Neither calculated nor measured, every value below is a machine-learned model's estimate of what the named method would find. Some random noise has been added.

ML-r2SCAN+rVV10 puts the work of separation for an overlayer of Pd(001) on Li₃PO₄(010) (lithiophosphate structure) with B at 6.9 atoms per nm² at the buried interface (remark: this method failed a lab check: a work of adhesion's change between two substrates) at 0.9 J m⁻².
The relaxed work of separation (impurity left on the energetically preferred surface) for Ru(0001)/BaO-terminated BaZrO₃(001) (cubic perovskite structure) with 9.5e14 B atoms per square centimetre between film and substrate (remark: not checked against measurements), according to ML-r2SCAN, is 2.3 J m⁻².
The separation energy per unit area (after relaxation, impurity kept on the side that minimizes the energy) that ML-r2SCAN assigns to an interface holding F at a coverage of 3/4 ML between Tl(0001) and O-terminated PtCoO₂(0001) (delafossite structure) (remark: not checked against measurements) is about 1.51 J m⁻².
The ML-r2SCAN+rVV10 data give the relaxed work of separation (cost per unit area of detaching the film, with the impurity on the more favourable face) for Cu(001) on HfO₂(110) (polar orthorhombic hafnia structure) with Al impurities at 5.5e14 cm⁻² where the two meet (remark: this method failed a lab check: a work of adhesion's change between two substrates) as 2.83 J m⁻².
The ML-r2SCAN value of the relaxed work of separation (cost per unit area of detaching the film, with the impurity on the more favourable face) for the Pt(001)/PtCoO₂(11-20) (delafossite structure) junction incorporating Cl at an areal density of 5.8 nm^-2 (remark: not checked against measurements) is about 0.8 J m⁻².
With the ML-r2SCAN+rVV10 functional, the relaxed work of separation for the interface between Sb(0001) and Al₂O₃(100) (β-gallia structure) containing O at 0.67 monolayer coverage (remark: this method failed a lab check: a work of adhesion's change between two substrates) works out to 0.6 J m⁻².
The ML-r2SCAN functional places the relaxed work of separation (cost per unit area of detaching the film, with the impurity on the more favourable face) for Cu(111)/Ru-terminated RuSi(111) (caesium chloride structure) with 7.8 atoms of N per square nanometre between film and substrate (remark: not checked against measurements) at about 1.7 J m⁻².
ML-r2SCAN+rVV10 puts the relaxed work of adhesion for Ca(111) on Ti-terminated Ti₂AlC(0001) (211 MAX structure) with 1.86 ML of S trapped beneath the film (remark: this method has passed no lab check, and failed one on pairs that react) at 3.1 J m⁻².
The predicted interfacial work of separation for Os(0001) on PtCoO₂(01-12) (delafossite structure) with a sheet density of 2.9e14 Mg atoms per cm² where the two meet (remark: not checked against measurements), using ML-r2SCAN, is 1.01 J m⁻².
The short answer is that the ML-r2SCAN+rVV10 relaxed work of separation (impurity left on the energetically preferred surface) for the interface between Al(111) and TaSi₂(11-21) (C40 structure) containing 1.0e15 atoms/cm² of O (remark: this method has passed no lab check, and failed one on pairs that react) is 1.3 J m⁻².
For the relaxed adhesion energy (work per area to split the interface, minimized over which surface keeps the impurity) for the Ru(0001)/NbC(001) (rock salt structure) junction incorporating 2.9 atoms/nm² of S (remark: not checked against measurements), the ML-r2SCAN value is 1.17 J m⁻².
As for W(110) on ThO₂(111) (fluorite structure) with 9.2 atoms of H per square nanometre where the two meet (remark: not checked against measurements), the relaxed separation energy per unit area with ML-r2SCAN comes out at 0.35 J m⁻².
In the ML-r2SCAN+rVV10 description of the Pt(001)/LiCl(001) (rock salt structure) stack with 2.9e14 atoms/cm² of O between the layers (remark: this method failed a lab check: a work of adhesion's change between two substrates), the impurity-modified work of separation is 0.4 J m⁻².
Using ML-r2SCAN, we find that the interfacial work of separation (both surfaces relaxed, impurity retained by the one that binds it more strongly) for the interface between NiAl(110) and YB₂(10-11) (aluminium diboride structure) containing Cl at 6.3 atoms per nm² (remark: not checked against measurements) is 0.04 J m⁻².
